compound; space group; system; functional; remark; result
Al4As9C3Ge3Sc12Ti; Cmmm; -; ML-DFT-HSE06; -; predicted bandgap 0.00 eV
K2Li3Tl5I10; R3; -; ML-DFT-HSE06; -; predicted bandgap 3.69 eV
In2LiNa2S6Y; C2/m; -; ML-r2SCANh; -; ε(0) 17.5
AgBa3Pt8; R3m; -; ML-DFT-r2SCAN; -; heat of formation -0.67 eV/atom
P2S8Zn3; P-3m1; -; ML-DFT-r2SCAN; -; ε(0) 8.6
I4/mcm CuAl2(110) on P63mc MgTe(11-20), fit 3; -; -; ML-r2SCAN+rVV10 with HSE06 band edges; this method failed a lab check; electron Schottky barrier 1.45 eV
Sr impurity in Cu at T = 450 K; -; -; ML-DFT-r2SCAN; -; grain boundary segregation free energy -1.99 eV
CrEu2F6Sb; P21/c; V_Sb[0] center, Sb-rich limit; ML-r2SCAN+U; -; E_form 0.19 eV
TeO2; P-421m; O migration by the vacancy mechanism, charge: 2, path: the easiest; ML-r2SCAN on a learned potential's paths; -; diffusion energy barrier 0.53 eV
Cu3RbS5Sc2; Cmcm; -; ML-DFT-r2SCAN; -; high-frequency dielectric constant 7.89
ScNbSb; Pnma; -; ML-DFT-r2SCAN; -; heat of formation -0.67 eV/atom
CdRb2SiTe4; C2; H_i center; ML-r2SCAN+rVV10 with HSE06 band edges; further charges may be stable; ε(+1/0) − Ev 1.01 eV
Cs3Cd2F7; I4/mmm; (103) surface; ML-r2SCAN+rVV10; -; valence band maximum below the vacuum level 6.31 eV
Cu2O (110) covered by hexagonal MoTe2 (0001); -; -; ML-r2SCAN+rVV10 with HSE06 band edges; -; hole barrier from MoTe2 into Cu2O -0.14 eV
a-SiO2/a-HfO2 interface with Ta–Cs oxide interlayer (cation ratio 75:25); -; -; ML-DFT-r2SCAN; "a learned potential made the glass; this method failed a lab check; the HfO2 is largely crystalline"; gate threshold voltage shift -0.804 V
KS4Ta; C2/c; -; ML-r2SCAN+rVV10; -; conduction-band effective mass 1.16 m_e